1. Al–Ga–P glass (72 at.% Al, 5 at.% Ga and 23 at.% P): ML-r2SCAN (remark: a learned potential made the glass) dens. 3.33 g cm⁻³
2. AlPt4Si3Y2 (P-4m2), (001)-oriented surface: an ML model of the study of adsorption in HSE06+D4 (starting from r²SCAN's structures) HSE06+D4 adsorption energy of hydrogen -0.65 eV
3. Ca5Cu9MnO33Si9 (P-6): ML-r²SCAN+U effective mass of a hole (m*_h) 14.9 mₑ
4. O3PoSn4 (Pm-3m): ML-r²SCAN+rVV10 (remark: without LO-TO splitting) ω_max(Γ) 347 cm-1
5. monolayer BiOI on Cd(10-10): ML-r²SCAN+rVV10 with HSE06 band edges (remark: this method failed a lab check) n-type barrier height -0.42 eV
6. Nb2O9Sr4 (P63/m), (0001)-oriented surface, from the bulk band edges: ML-r2SCAN ionization potential 3.83 eV
7. SiCaAlON glass (21.9 at.% Si, 10.3 at.% Ca, 9.1 at.% Al, 40.5 at.% O and 18.2 at.% N): ML-r²SCAN with HSE06's shift (remark: a learned potential made the glass; this method failed a lab check) estimated Tauc optical gap 5.33 eV
8. Cd2La2O5 (C2/c): ML-r²SCAN+U effective mass of a hole (m*_h) 1.66 mₑ
9. single-layer GaS contacted by ZrSiS: ML-r²SCAN+rVV10 with HSE06 band edges (remark: this method failed a lab check) n-type barrier height 1.28 eV
10. CuHfNiO4 (P4122), (001)-oriented surface: ML-r²SCAN+U surface energy per unit area 1.15 J m-2
11. Th3Sb4(110) [I-43d]/BaMg2Bi2(10-11) [P-3m1] heterostructure: ML-r²SCAN+rVV10 with HSE06 band edges valence band step from the substrate to the film -0.38 eV
12. Fe2Mg2O32Ta13 (R-3), (01-12)-oriented surface: ML-r2SCAN WF 3.99 eV
13. B22Be4Zr13 (P-6): ML-r2SCAN electrical resistivity at 300 K 11.9 μΩ-cm
14. Ti0.9Ca0.1O1.9 on GaN: ML-r²SCAN with hybrid band edges (remark: a learned potential made the glass; this method failed a lab check) CBO (barrier for electrons) 0.72 eV
15. CaNi4Si2 (P42/mnm): ML-r2SCAN estimated energy band gap 0.00 eV
16. Al0.625Ga0.375P/AlAs0.625P0.375 on GaAs(110): ML-HSE06 + SOC (remark: this method failed a lab check) valence band step from the second layer to the first layer 0.00 eV
17. Rh3Y2Zn (R-3m), Va_Zn^{0} center, Zn-rich limit: ML-r2SCAN E_f 2.12 eV
18. amorphous Ge31Ga12Se57: ML-r²SCAN+D3 (remark: a learned potential made the glass) estimated E_gap (excl. tail states) 1.71 eV
19. Cu2S3Si (C2): ML-r²SCAN, without spin-orbit coupling m_e* 0.45 mₑ
20. β-In0.25Ga1.75O3/β-Al1.25Ga0.75O3 on β-Al0.5Ga1.5O3(−201): an ML model of a dielectric-dependent hybrid + SOC (remark: this method failed a lab check) conduction band step from the first layer to the second layer 1.14 eV
21. AlH2KO5Se (Cmcm): ML-r2SCAN static ε_r 6.38
22. Co12LaSc5Y (R-3m): ML-r2SCAN formation enthalpy -0.17 eV/atom
23. aluminum tin gallium oxide glass (Sn/(Al+Sn+Ga) = 0.39, Ga/(Al+Sn+Ga) = 0.21): ML-r²SCAN+rVV10 (remark: a learned potential made the glass) Young's modulus E 142 GPa
24. Ta2WMo2O14 (Pmn21): ML-r²SCAN+rVV10 bulk modulus K 101 GPa